Approximate values from a learned model

Within ML-r2SCAN+rVV10, cubic GaSb(100)/chalcopyrite CuBS$_{2}$(110) (remark: this method failed a lab check) is found to have a separation work of 0.38 J/m^2.

Within ML-r2SCAN+rVV10, amorphous zinc tin lanthanum oxide (Sn/(Zn+Sn+La) = 0.2, La/(Zn+Sn+La) = 0.19) (remark: a learned potential made the glass) is found to have a Young's modulus E of 96 GPa.

Ba$_{3}$TiMn$_{2}$ (P4/mmm) was studied in ML-DFT (r2SCAN), where its direction-averaged coefficient of linear thermal expansion (CLTE) at 300 K equals 18.3 ×10⁻⁶ K⁻¹.

In0.3125Ga0.6875As0.75Sb0.25/Zn0.4375Cd0.1875Mg0.375S0.375Se0.625 on InP(001) was studied in ML-HSE06 + SOC (remark: this method failed a lab check), where its conduction band discontinuity ΔE$_{c}$ (positive if higher in Zn$_{0.4375}$Cd$_{0.1875}$Mg$_{0.375}$S$_{0.375}$Se$_{0.625}$) equals 0.48 eV.

Within an ML model of a learned potential, amorphous Ta47Si32Y11Ti10 oxide is found to have a ρ$_{mass}$ of 5.03 g/cm³.

Within ML-r2SCAN+rVV10 with HSE06 band edges, β-Mo$_{2}$N(001)/monoclinic NdCuS$_{2}$(011) (remark: this method failed a lab check; 4f levels left out) is found to have a Schottky barrier to the conduction band of 0.66 eV.

a PdAs$_{2}$/3C-SiC(100) Schottky contact was studied in ML-DFT (r2SCAN), where its interface energy equals 1.47 J/m^2.

Within ML-DFT (r2SCAN), the Fe_Ge–Ge_Fe double antisite in Fe$_{3}$Ge$_{2}$ (R-3m) (charge: 0) is found to have a formation energy of a close antisite pair of 2.14 eV.

BiBeO(PO$_{4}$) (P3$_{1}$) was studied in ML-hybrid DFT (HSE06), where its ε$_{∞}$ equals 3.54.

Within ML-r2SCAN and r2SCAN+rVV10, calcium antimonide (P-3m1) is found to have an ε$_{∞}$ of 7.99.

The (001) surface of Nb5GaSn2 (I4/mcm) was studied in ML-DFT (r2SCAN), where its surface energy γ equals 1.91 J/m^2.

Sn$_{4}$GeSe$_{5}$ (P-62m) was studied in ML-DFT (r2SCAN), where its effective mass (holes) equals 0.208 mₑ.